Rough figures, taken from calculations and perturbed at random.

With exchange and correlation described by approximate r2SCAN with HSE06 band edges, the n-type Schottky barrier for Yb on AlGaSb2(110) (remark: this method failed a lab check: a barrier's change between two contacts on one III–V crystal; this method failed a lab check: a barrier's change between two nitrides or other such compounds on Si or Ge) is 0.18 eV.
The predicted energy barrier for migration within the (0 0 1) plane for Ru diffusing interstitially in stannous oxide (SnO) (P4/nmm, tetragonal, charge state +1, unpaired electrons: 1) (remark: The search reached its limit of time before it had tried every likely hop, so a lower path is likelier than usual), using approximate r2SCAN, is about 1.8 eV.
The entry for an oxygen–zinc divacancy in zinc(II) oxide (ZnO) (remark: at or just beyond a band edge in HSE06) records the approximate HSE06 (0/2−) level's depth below the conduction band minimum as 0.13 eV.
The table lists the approximate HSE06 + spin-orbit coupling bulk-to-site segregation energy for the Ga-on-Ge substitution with 8 Ti and 1 Ge neighbours in the film of the a-Ti0.50Ge0.50-on-Ge contact (site 11, sample 1) as 0.16 eV.
Approximate HSE06 predicts the segregation energy E_seg from the In0.5Ga0.5As interior for O_As or O_P at the In0.5Ga0.5As/InP(001) interface (2D concentration of 1.43×10¹⁴ atoms per cm²) to be -0.2 eV.
